Calculated results with some random noise added

InGaZnO4 in P2/m, vacancy of Zn next to a vacancy of Zn, an ordered alloy | approximate HSE06 (remark: v_Zn–v_Zn can rearrange into a lower defect) | distance of the -1/-3 level below the conduction band: 0.81 eV
β-Ga2O3, Al_Ga substitutional defect and the Hf-on-Ga substitution on neighbouring sites | approximate HSE06 | binding energy for all-neutral constituents: -0.01 eV
silicon, P on the Si sublattice and one Bi atom in place of a host Si atom on neighbouring sites | approximate HSE06 | neutral binding energy: 0.9 eV
bixbyite In2O3, Mo on In's site next to interstitial F | approximate HSE06 (remark: F_i can rearrange into a lower defect) | complex binding energy for total charge +1: 0.71 eV
monoclinic HfO2, Ca_Hf-Y_Hf pair | approximate HSE06 (remark: the host may rearrange around Ca_Hf–Y_Hf(0); the host may rearrange around Ca_Hf(0)) | binding energy in the neutral charge state: 0.58 eV
cubic GaAs, B_Ga substitution paired with a sulfur atom occupying an arsenic site | approximate HSE06 | ε(+1/0) above the valence band maximum: 1.06 eV
cubic Y2O3, nitrogen replacing an oxygen atom paired with silicon at an yttrium site | approximate HSE06 | binding energy (positive if they attract) (between neutral defects): 3.97 eV
GeO2 in P42/mnm, interstitial Sb diffusion, rutile, charge +3 | approximate HSE06 | kinetic barrier to long-range diffusion (in all three dimensions): 3.26 eV
wurtzite GaN, one B atom in place of a host Ga atom immediately neighbouring a single Be atom replacing Ga | approximate HSE06 | E_C − ε(0/-1): 1.96 eV
MoS2 in P63/mmc, Ru migration by the interstitial mechanism, bulk 2H, charge 0 | approximate HSE06 (remark: At the highest saddle the closed shell isn't the lowest electronic state; If the spin changes on the way, to 2 unpaired electrons, the barrier in r2SCAN could be as low as 0.87 eV; If the spin changes on the way, to 2 unpaired electrons, the barrier in HSE06 could be as low as 0.78 eV) | kinetic barrier to long-range diffusion (within the (0 0 1) plane): 1.61 eV
α-Al2O3 in R-3c, C on Al's site next to a vacancy of Al | approximate HSE06 (remark: C_Al–v_Al(-5) may not be converged; the host may rearrange around C_Al(-2); v_Al can rearrange into a lower defect) | binding energy of the -5 complex: -1.01 eV
m-ZrO2, N replacing an O atom beside substitutional C on the O sublattice | approximate HSE06 (remark: C_O–N_O(+7) may not be converged; C_O(+6) may not be converged; a level of C_O–N_O may be missing) | binding energy (attraction positive) for C_O(+6) + N_O(+1) → C_O–N_O(+7): 0.38 eV